Surrogate-model predictions

Task: estimate the ML-predicted HSE06 hybrid DFT result for F on P's site next to interstitial vanadium (V, which isn't a vacancy) in zinc-blende InP (space group F-43m).
Answer: binding energy of the complex (isolated defects minus complex) for F(P)⁰ + vanadium(i)⁺¹ -> (F(P)-vanadium(i))⁺¹ 1.13 eV

Q: What does estimated HSE06 hybrid DFT give for the N–Na complex (NO–NaHf) in monoclinic hafnium(IV) oxide?
A: The binding energy of the complex (isolated defects minus complex) for N(O)⁻¹ + Na(Hf)⁻³ -> (N(O)-Na(Hf))⁻⁴ is -1.07 eV.

Q: What does ML-HSE06 hybrid DFT give for the Br–vacancy complex (BrO–VO) in bixbyite diindium trioxide?
A: The binding energy of the complex (isolated defects minus complex) for Br(O)⁺¹ + V(O)⁺¹ -> (Br(O)-V(O))⁺² is -0.02 eV.

Task: estimate the estimated HSE06 hybrid DFT result for the Sr–Na complex (Sr(Si)–Na(i)) in α-quartz silicon(IV) oxide.
Answer: binding energy of the complex (isolated defects minus complex) for Sr(Si)⁻¹ + Na(i)⁺¹ -> (Sr(Si)-Na(i))⁰ 1.89 eV

Q: What does ML-estimated HSE06 hybrid DFT give for the Zn–F complex (Zn(Ga)–F(i)) in GaAs (gallium monoarsenide)?
A: The binding energy of the complex (isolated defects minus complex) for EF at the CBM is -0.35 eV.

Q: What does estimated HSE06 hybrid DFT give for Cd on Al's site next to La on Al's site in α-Al2O3 (space group R-3c)?
A: The binding energy of the complex (isolated defects minus complex) for neutral pair from neutral constituents is 0.62 eV.

Q: What does ML-HSE06 hybrid DFT give for C on S's site next to Cu on Zn's site in zinc-blende ZnS (space group F-43m)?
A: The binding energy of the complex (isolated defects minus complex) for EF at midgap is -0.09 eV.

Q: What does ML-estimated HSE06 hybrid DFT give for the La–Sc complex (LaZr–ScHf) in HfZrO4 (hafnium zirconate) (space group No. 7) (ordered mixed crystal)?
A: The binding energy of the complex (isolated defects minus complex) for La(Zr)⁰ + Sc(Hf)⁰ -> (La(Zr)-Sc(Hf))⁰ is 0.98 eV.